Machine-learned estimates follow: all values approximate what the named method would give, and none is a calculation or measurement. Some random noise has been added.

When a single Ag interstitial at the boundary between Si(001) and a film of amorphous Al0.6Ti0.4O1.7 (remark: an idealized interface; a learned potential made the glass) is treated with ML-r2SCAN, the minimum segregation energy (interface minus semiconductor interior, at the most favourable site) is about -1.3 eV.
If ML-r2SCAN is used for Ga on a host lattice site at the interface of Si(001) with an overlayer of ScB2 (remark: an idealized interface), the resulting segregation energy (minimum dopant energy over interface sites minus its energy within the semiconductor) is -1.00 eV.
ML-r2SCAN | one Sn atom in place of a host Si atom at the junction of alpha-FeSi2 (tetragonal) and Si(001) (remark: an idealized interface) | segregation energy (minimum dopant energy over interface sites minus its energy within the semiconductor) | about -0.6 eV
As for an extra Na atom between lattice sites at the interface that Si(111) forms with Fe3Si (remark: an idealized interface), the segregation energy (final minus initial energy as the dopant leaves the semiconductor interior for the best interface site) with ML-r2SCAN comes out at -2.0 eV.
The ML-r2SCAN result for the segregation energy per atom (most stable interface position minus a position inside the semiconductor) of Co at an interstitial site where Yb3Ge5 meets SiGe(001) (remark: an idealized interface) is -2.0 eV.
For In on a host lattice site at the Si(001) face beneath a layer of amorphous Si0.9Ge0.1O2 (remark: an idealized interface; a learned potential made the glass), the ML-r2SCAN interfacial dopant segregation energy is -1.15 eV.
For one Sn atom in place of a host Ge atom where Ag meets Ge(001) (remark: an idealized interface), we find the ML-r2SCAN segregation energy per dopant atom to be -0.1 eV.
For one Cu atom in an interstitial position in the interfacial region of Be (hcp)/Ge(110) (remark: an idealized interface), the dopant segregation energy (positive if the dopant prefers the semiconductor interior to every interface site) expected from ML-r2SCAN is -1.73 eV.
For interstitial O in the interfacial region of amorphous Ta0.7La0.3O2.2/Si(001) (remark: an idealized interface; a learned potential made the glass), the segregation energy (negative when the best interface site is more stable than a site inside the semiconductor) at the ML-r2SCAN level of theory is -0.6 eV.
Density functional theory with ML-r2SCAN puts the interfacial segregation energy (energy at the preferred interface site, taking the semiconductor interior as zero) for the Gd3Si5/Si(110) interface with one W atom in an interstitial position (remark: an idealized interface) at -3.3 eV.
